BaLu₂O₄ in Fd-3m, temp. 300 K; ML-r²SCAN; volumetric heat capacity at constant volume 2.10 MJ/(m³ K)
Li₃MnTlPO₄F₅ in P1, temp. 300 K; ML-r2SCAN+U; volumetric heat capacity at constant volume 2.66 MJ/(m³ K)
CsNaS in P4/nmm, temp. 300 K; ML-r2SCAN+rVV10; volumetric heat capacity at constant volume 1.33 MJ/(m³ K)
CaHf₅O₁₁ in Cmcm, temp. 300 K; ML-r²SCAN; volumetric heat capacity at constant volume 2.55 MJ/(m³ K)